# Properties predicted by machine learning for real and hypothetical materials (not first-principles results)

ML-r2SCAN predicts that Ta2Co on ZnO(000-1) has an interface energy of -1.9 J/m².